Machine-learning estimates for materials that may not exist (not first-principles results):

We ran ML-r2SCAN+rVV10 on the (131) surface plane of Ba$_{6}$CuS$_{5}$ in Cmcm and found that its surface energy per unit area is 0.50 J/m2.
We ran ML-r2SCAN meta-GGA on non-crystalline silicon boron oxynitride (B/(Si+B) = 0.45, N/(N+O) = 0.63) (remark: a learned potential made the glass) and found that its static relative permittivity ε$_{r}$ is 5.78.
When Li$_{2}$ZnSeS in P3m1 is calculated with ML-G0W0 with spin-orbit coupling, the predicted electronic band gap is 3.47 eV.
We ran ML-r2SCAN meta-GGA on the (110) surface plane of SnTe$_{2}$ in Pnnm and found that its workfunction is 4.85 eV.
When Ag$_{2}$Si$_{2}$Se$_{5}$ in C2/c is calculated with ML-r2SCAN+rVV10 (remark: without LO-TO splitting), the highest-frequency Γ mode without LO–TO splitting is 483 cm⁻¹.
We ran ML-HSE06 on a learned potential's paths on Ca migration by the vacancy mechanism in CaZrO3 in Pnma (charge: 2, path: the easiest) and found that its migration barrier is 2.78 eV.
We ran ML-r2SCAN with HSE06 band edges on N on S's site in SrS3 in P-421m (remark: further charges may be stable) and found that its acceptor ionization energy (0/-) is 1.70 eV.
We ran ML-r2SCAN+rVV10 on R3m MoS2(0001) on Fm-3m NbN(100) (remark: this method failed a lab check) and found that its work of separation W$_{sep}$ is 0.93 J/m2.
We ran ML-r2SCAN meta-GGA on the (010) surface plane of Li$_{14}$Zn$_{12}$N$_{13}$ in P1 and found that its surface energy per unit area is 1.06 J/m2.
When non-crystalline Si$_{0.1}$P$_{0.4}$Te$_{0.23}$Se$_{0.27}$ is calculated with ML-r2SCAN meta-GGA (remark: a learned potential made the glass), the static relative permittivity ε$_{r}$ is 13.2.
When amorphous As77La14Al9 oxynitride with 22% N is calculated with an ML model of a learned potential, the density is 4.37 g/cm3.
We ran ML-r2SCAN+U+rVV10 on CsCoScCl$_{6}$ in C2 and found that its m$_{e}$* is 30 mₑ.
We ran ML-r2SCAN+U on ZnCrF$_{5}$ in P2$_{1}$/c and found that its enthalpy of formation is -2.83 eV/atom.
When Fr2K2NaCr2AgF12 in Fm-3m is calculated with ML-r2SCAN, quasi-harmonic to first order, the r²SCAN orientation-averaged coefficient of linear thermal expansion at 300 K is 27.8 ×10⁻⁶ K⁻¹.
When the (11$\bar{2}$2) surface plane of AgHgRhF$_{6}$ in P$\bar{3}$1c is calculated with ML-r2SCAN meta-GGA, the surface energy per unit area is 0.42 J/m2.
When Ge$_{2}$Se$_{3}$ in Cmc2$_{1}$ is calculated with ML-HSE06 hybrid DFT, the clamped-ion dielectric permittivity ε(∞) is 8.3.